Ba$_2$ZnN$_2$(001) deposited on rhombohedral CuAlO$_2$(01$\bar{1}$2)
functional: ML-r²SCAN+rVV10
remark: this method failed a lab check
work of separation: 0.84 J m-2

Li3Co2CrO6 [P-3m1]
functional: ML-r²SCAN+U and HSE06
static relative permittivity: 11.5